Within ML-r²SCAN, Li6Mg3GaPd4Pt7 (Cc) is found to have a solar energy absorption of an opaque layer of 36 %. RhPdGa2 (#123) was studied in ML-r²SCAN, where its solar energy absorption of an opaque layer equals 40 %. Mg3RuRh2Ga3 (#189) was studied in ML-r²SCAN, where its solar energy absorption of an opaque layer equals 40 %. Sc8GaC4 (#87) was studied in ML-r²SCAN, where its solar energy absorption of an opaque layer equals 56 %. MgNbCu38As5 (#115) was studied in ML-r²SCAN, where its solar energy absorption of an opaque layer equals 31 %. Sr9Ca2Si8Pt3Rh (#71) was studied in ML-r²SCAN, where its solar energy absorption of an opaque layer equals 55 %. Within ML-r²SCAN, Sr3CuAg3 (C2/m) is found to have a solar energy absorption of an opaque layer of 35 %. Ba2SrCaSn10 (P-3m1) was studied in ML-r²SCAN, where its solar energy absorption of an opaque layer equals 35 %.